A fitted model's guesses for real and hypothetical materials (not simulated directly).

According to ML-r²SCAN+rVV10, a neutral K vacancy (V_K) in KO2Zn2 (I4/mmm, no. 139) (K-rich) has a defect formation energy of 1.81 eV.